A machine-learned model estimated all of the following values to approximate the stated functional; they are not calculations or measurements. Some random noise has been added.

Property: work of separation (relaxed, with the impurity staying on whichever surface gives the lower energy); system: an interface holding 8.3 B atoms per square nanometre between Au(001) and Si-ended FeSi-type CoSi(111) (remark: not checked against measurements); ML-r2SCAN value: 2.1 J/m².
The ML-r2SCAN+rVV10 result for the work of separation (relaxed, with the impurity staying on whichever surface gives the lower energy) of Cu(001) deposited over 0.38 ML of S on MoB(112) (α-MoB structure) (remark: this method has passed no lab check, and failed one on pairs that react) is 0.8 J/m2.
The value we adopt for the ML-r2SCAN work of adhesion (energy per area to part the interface into relaxed surfaces, leaving the impurity where the energy is lower) of In(101) on N-ended tungsten carbide-type TaN(0001) with Cr at an areal density of 7.5 nm^-2 where the two meet (remark: not checked against measurements) is about 1.8 J/m².
Method: ML-r2SCAN+rVV10; property: relaxed work of separation (cost per unit area of detaching the film, with the impurity on the more favourable face); structure: Re-ended ReB2(0001) (rhenium diboride structure) covered first with F at 0.38 monolayer coverage and then with RuAl(110) (remark: this method has passed no lab check, and failed one on pairs that react); value: about 2.54 J/m2.
We consider Co(0001) on B-type pentoxide-type Ta2O5(100) with an amount of Zr equivalent to 1/2 ML between them (remark: not checked against measurements), for which the ML-r2SCAN relaxed work of separation is 2.5 J/m².
Result for the Pt(111)-on-rock salt-type VN(001) interface carrying 1/2 ML of O (remark: this method has passed no lab check, and failed one on pairs that react), ML-r2SCAN+rVV10 level, relaxed separation work (lower of the values for leaving the impurity on the film or on the substrate): 1.00 J/m².
With the ML-r2SCAN+rVV10 functional, the relaxed separation energy per unit area for the Mg(0001)/YF3(010) (β-YF3 structure) interface with C at a dose of 8.1e14 cm^-2 (remark: this method failed a lab check: a work of adhesion's change between two substrates) works out to 0.5 J/m².
The predicted relaxed work of adhesion for Na(110) deposited over N at 4.2 atoms per nm² on B-ended aluminium diboride-type TiB2(0001) (remark: not checked against measurements), using ML-r2SCAN, is 2.15 J/m².
